Learned estimates of DFT results for possibly hypothetical materials (not calculations)

With ML-r²SCAN, we obtain for BaSrSiO$_4$ in No. 143 a static dielectric constant of 12.7.
With ML-r²SCAN and r²SCAN+rVV10, we obtain for SiP$_2$ (silicon diphosphide) in No. 55 a static dielectric constant of 9.2.
With ML-r²SCAN, we obtain for Nd$_3$As$_5$O$_{12}$ in No. 13 a static dielectric constant of 12.2.
With ML-r²SCAN, we obtain for LiRhF$_5$ in No. 15 a static dielectric constant of 5.53.
Calculations on YCl$_3$ (yttrium(III) chloride) in No. 176 with ML-r²SCAN and HSE06 yield a static dielectric constant of 7.8.
With ML-r²SCAN and r²SCAN+rVV10, we obtain for C5H9N2O8Tb in C2221 a static dielectric constant of 5.36.
Calculations on Cs$_2$KPO$_4$ in No. 12 with ML-r²SCAN yield a static dielectric constant of 7.8.
With ML-r²SCAN+U and HSE06, we obtain for LiMn$_2$AlMo$_2$O$_8$ in No. 26 a static dielectric constant of 12.8.
Calculations on ZnBa2F6 in P42nm with ML-r²SCAN+U and HSE06 yield a static dielectric constant of 11.2.
Calculations on Sr$_2$CaSnO$_4$ in No. 10 with ML-r²SCAN and r²SCAN+rVV10 yield a static dielectric constant of 38.0.
With ML-r²SCAN, we obtain for Zn$_2$SnS$_4$ in No. 56 a static dielectric constant of 9.1.
Calculations on Fe$_2$TeC$_3$ in No. 14 with ML-r²SCAN yield a static dielectric constant of 20.0.